# Learned estimates of DFT results for materials that may not exist

a-Ge0.9Sr0.1O1.9 was studied in ML-DFT-r2SCAN (remark: a learned potential made the glass), where its predicted band gap including tail states equals 3.5 eV.
a-Si0.45Al0.24Sc0.16Mg0.15O1.65 was studied in ML-DFT-HSE06 (remark: a learned potential made the glass), where its predicted band gap including tail states equals 5.6 eV.
Within ML-DFT-HSE06, a-Ge0.86Y0.08Al0.06O1.93 (remark: a learned potential made the glass) is found to have a predicted band gap including tail states of 4.7 eV.
a-Ga20Ge9Si14Se57 (at.%) was studied in ML-r2SCAN+D3 (remark: a learned potential made the glass), where its predicted bandgap without tail states equals 2.0 eV.
Within ML-DFT-HSE06, a-Te0.76Ga0.13As0.11 (remark: a learned potential made the glass) is found to have a predicted bandgap without tail states of 1.2 eV.
Within ML-DFT-HSE06, a-Te0.6As0.17Ge0.16Se0.07 (remark: a learned potential made the glass) is found to have a predicted bandgap without tail states of 1.4 eV.
amorphous silicon gallium oxynitride (Si0.61Ga0.39O1.381N0.283) was studied in ML-DFT-HSE06 (remark: a learned potential made the glass), where its predicted band gap including tail states equals 4.2 eV.
Within ML-r2SCAN+D3, amorphous S22Ge19Se59 (remark: a learned potential made the glass) is found to have a predicted bandgap without tail states of 1.9 eV.